Crystal; Method; Density [g/cm³]
amorphous 33.9Y2O3–22.3Al2O3–34.7SiO2–9.1Sc2O3 (mol%); an ML model of a learned potential; 3.9
amorphous Si77Sc18La5 oxide; an ML model of a learned potential; 2.6
amorphous 36.1Al2O3–31.3SiO2–25.9MgO–6.8SrO (mol%); an ML model of a learned potential; 2.8
amorphous La58Al25Ta9Si8 oxide; an ML model of a learned potential; 5.5